# Machine-learning estimates for real and hypothetical materials

ML-r²SCAN predicts that Ge1 In1 Pt1 (Cmce) has an interband ε2 (3 eV) of 15.4.

ML-r²SCAN predicts that O8 Sr1 Ta3 (Amm2) has a states at Fermi level with spin-orbit coupling of 0.144 per eV per atom.

ML-r²SCAN predicts that Au1 Ir1 La1 Sn2 (P2₁/m) has a unscreened plasma energy of free electrons of 4.47 eV.

ML-r²SCAN predicts that Br1 Rb1 (P3̄m1) has an electron polaron mass of 0.76 m_e.

ML-r2SCAN shifted to the HSE06 gap gives Bi1 O6 Pd1 Ta1 (P3̄1c) an efficiency of an ideal solar cell 0.5 μm thick by direct absorption of 12.8 %.

ML-r2SCAN+rVV10 gives KSb5S8 (Pc) a distance to the next conduction band of 0.02 eV.

ML-r2SCAN+rVV10 gives α-V₃S(110) deposited on fcc Ag(111) a contact potential of -0.86 eV.

ML-r2SCAN+U predicts that Al1 O6 V1 W1 (P4₂nm) has a vibrational free energy (50 K) of 77.8 meV/atom.

ML-r2SCAN and r2SCAN+rVV10 predicts that Rb4MgCdSn2 (C2/m) has a refractive index of 3.11.

ML-HSE gives O48 Pb16 Tl1 Zr15 (R3) a volume of 14.6 Å³ per atom.

ML-r2SCAN+rVV10 with HSE06 band edges predicts that C incorporated on the P sublattice in O4 P2 Zn1 (Pban) (remark: further charges may be stable) has a transition level below conduction band (0/-1) of 3.14 eV.

ML-r²SCAN predicts that Ga1 Pt4 Si1 (P4/mmm) has a least unscreened plasma energy over polarisations of 6.16 eV.

ML-r2SCAN with HSE06's shift gives amorphous Ti38Al38Hf24 oxide (remark: a learned potential made the glass; this method failed a lab check) a refractive index at 633 nm of 2.073.

ML-HSE06+SOC gives the interface of InAs₀.₈₁₂₅P₀.₁₈₇₅ with In₀.₄₃₇₅Ga₀.₅₆₂₅As₀.₁₂₅P₀.₈₇₅, pseudomorphic on GaSb(001) an estimated second layer's gap of 0.571 eV.

ML-r²SCAN predicts that Cu1 Ga3 Sc2 (P3m1) has a bulk over shear modulus of 1.38.

ML-r2SCAN+rVV10 gives tetragonal Sn(110) deposited on hexagonal C(0001) a contact potential of 0.25 eV.